Task: estimate the ML-r2SCAN+rVV10 with HSE06 band edges result for Cs2HgO2(001) grown on InP(100).
Answer: valence offset (film less substrate) -1.5 eV

Task: estimate the ML-r2SCAN+rVV10 with HSE06 band edges result for R3m MoS2(0001) on Pnnm In4Te3(010).
Answer: valence offset (film less substrate) -1.0 eV

Task: estimate the ML-r2SCAN+rVV10 with HSE06 band edges result for LaNbO4(22-1) grown on RbLaSe2(0001).
Answer: valence offset (film less substrate) -4.5 eV

Q: What does ML-r2SCAN+rVV10 with HSE06 band edges give for Mg3P2O8(011) grown on cubic GeTe(100)?
A: The valence offset (film less substrate) is -4.7 eV.

Task: estimate the ML-r2SCAN+rVV10 with HSE06 band edges result for BaZrO3(110) grown on AlGaAs2(100) [zincblende (110)].
Answer: valence offset (film less substrate) -3.6 eV

Task: estimate the ML-r2SCAN+rVV10 with HSE06 band edges result for Fm-3m SrSe(100) on C2/m MnPS3(001).
Answer: valence offset (film less substrate) 1.9 eV

Task: estimate the ML-r2SCAN+rVV10 with HSE06 band edges result for La2Si2O7(011) grown on CuInSe2(110).
Answer: valence offset (film less substrate) -2.4 eV

Q: What does ML-r2SCAN+rVV10 with HSE06 band edges give for Fm-3m CaF2(111) on Pna21 CdP2(110), fit 3?
A: The valence offset (film less substrate) is -5.3 eV.